Properties predicted by machine learning for known or invented materials (not first-principles results)

Task: estimate the ML-r2SCAN result for amorphous B50Al50 oxide (remark: a learned potential made the glass).
Answer: static dielectric constant 5.85

Task: estimate the ML-r2SCAN result for amorphous As20Al20In22Te38 (remark: a learned potential made the glass).
Answer: static dielectric constant 19.4

Q: What does ML-r2SCAN give for amorphous Si67Ni29La4 oxynitride with 50% N (remark: a learned potential made the glass)?
A: The static dielectric constant is 8.9.

Q: What does ML-r2SCAN give for amorphous O46Si28Al14Ca12 oxide (remark: a learned potential made the glass)?
A: The static dielectric constant is 6.29.

Task: estimate the ML-r2SCAN result for amorphous La₂O₃-Ta₂O₅-HfO₂ (molar ratio 25.8:25.8:48.5) (remark: a learned potential made the glass).
Answer: static dielectric constant 20.6

Q: What does ML-r2SCAN give for amorphous B₃₂Si₃₀H₂₇Al₁₁ (density 2.500 g/cm³) (remark: a learned potential made the glass)?
A: The static dielectric constant is 17.9.

Q: What does ML-r2SCAN give for amorphous Te₆₀Ge₂₉Se₁₁ (remark: a learned potential made the glass)?
A: The static dielectric constant is 23.4.

Task: estimate the ML-r2SCAN result for amorphous Ta₂O₅/Ga₂O₃-doped Nb₂O₅ (19 mol% Ta₂O₅ and 3 mol% Ga₂O₃) (remark: a learned potential made the glass).
Answer: static dielectric constant 22.4

Task: estimate the ML-r2SCAN result for amorphous Si83N14Mo3 at 2.387 g/cm³ (remark: a learned potential made the glass).
Answer: static dielectric constant 17.0

Q: What does ML-r2SCAN give for amorphous Ni94Cu6 oxide (remark: a learned potential made the glass)?
A: The static dielectric constant is 12.7.

Task: estimate the ML-r2SCAN result for amorphous Ge₅₇Se₄₃ (remark: a learned potential made the glass).
Answer: static dielectric constant 21.5

Task: estimate the ML-r2SCAN result for amorphous Si₀.₉₆Al₀.₀₄O₀.₉₁N₀.₇₁ (remark: a learned potential made the glass).
Answer: static dielectric constant 6.00

Q: What does ML-r2SCAN give for amorphous Zn82Al9Sb9 oxide (remark: a learned potential made the glass)?
A: The static dielectric constant is 12.6.

Q: What does ML-r2SCAN give for amorphous HfO₂-Y₂O₃-SiO₂ (molar ratio 66.2:27.4:6.4) (remark: a learned potential made the glass)?
A: The static dielectric constant is 18.5.

Task: estimate the ML-r2SCAN result for amorphous Ta₂O₅-Bi₂O₃-PbO (molar ratio 42.1:33.3:24.6) (remark: a learned potential made the glass).
Answer: static dielectric constant 24.4

Task: estimate the ML-r2SCAN result for amorphous Ta₂O₅-HfO₂-Ga₂O₃ (molar ratio 45.1:49.6:5.3) (remark: a learned potential made the glass).
Answer: static dielectric constant 17.5

Task: estimate the ML-r2SCAN result for amorphous As₄₃Se₄₁Si₁₂Ge₄ (remark: a learned potential made the glass).
Answer: static dielectric constant 9.8

Task: estimate the ML-r2SCAN result for amorphous S80Zr20 oxide (remark: a learned potential made the glass).
Answer: static dielectric constant 7.6

Task: estimate the ML-r2SCAN result for amorphous As13Sb28Se59 (remark: a learned potential made the glass).
Answer: static dielectric constant 22.0

Q: What does ML-r2SCAN give for amorphous Ge₅₂Se₃₅S₁₃ (remark: a learned potential made the glass)?
A: The static dielectric constant is 20.3.

Task: estimate the ML-r2SCAN result for amorphous ZnO-Al₂O₃-In₂O₃ (molar ratio 76.5:19.8:3.7) (remark: a learned potential made the glass).
Answer: static dielectric constant 11.0

Task: estimate the ML-r2SCAN result for amorphous Se₄₂Ge₃₉Sb₁₉ (remark: a learned potential made the glass).
Answer: static dielectric constant 23.7

Q: What does ML-r2SCAN give for amorphous HfO₂-La₂O₃-Bi₂O₃-PbO (molar ratio 70.7:14.4:5.4:9.6) (remark: a learned potential made the glass)?
A: The static dielectric constant is 22.0.

Task: estimate the ML-r2SCAN result for amorphous In₂O₃-SiO₂-GeO₂ (molar ratio 44.9:33.3:21.7) (remark: a learned potential made the glass).
Answer: static dielectric constant 11.8

Q: What does ML-r2SCAN give for amorphous HfO₂-Al₂O₃-SiO₂ (molar ratio 60.2:20.5:19.3) (remark: a learned potential made the glass)?
A: The static dielectric constant is 12.6.

Q: What does ML-r2SCAN give for amorphous SiO₂-P₂O₅-HfO₂ (molar ratio 77.6:9.3:13.1) (remark: a learned potential made the glass)?
A: The static dielectric constant is 4.72.

Task: estimate the ML-r2SCAN result for amorphous Hf43Si35Y11Zr11 oxide (remark: a learned potential made the glass).
Answer: static dielectric constant 12.7

Task: estimate the ML-r2SCAN result for amorphous SnO₂-In₂O₃-GeO₂-SiO₂ (molar ratio 35.8:15.6:28.9:19.7) (remark: a learned potential made the glass).
Answer: static dielectric constant 11.2

Q: What does ML-r2SCAN give for amorphous In₀.₆₃Sn₀.₂₆Ga₀.₁₁O₁.₆₃ (remark: a learned potential made the glass)?
A: The static dielectric constant is 15.4.

Task: estimate the ML-r2SCAN result for amorphous ZrO₂/Na₂O-doped SiO₂ (6.3 mol% ZrO₂ and 4.7 mol% Na₂O) (remark: a learned potential made the glass).
Answer: static dielectric constant 4.72

Task: estimate the ML-r2SCAN result for amorphous Si42Ir31Ti27 oxide (remark: a learned potential made the glass).
Answer: static dielectric constant 9.4

Q: What does ML-r2SCAN give for amorphous Mg69Ge17Ba14 oxynitride with 39% N (remark: a learned potential made the glass)?
A: The static dielectric constant is 12.3.